Machine-learning estimates, not calculations

ML-predicted r²SCAN+rVV10 predicts that Fm-3m Ir(110) on I4/mcm Hf2Ge(112) has a work of separation of 5.5 J/m².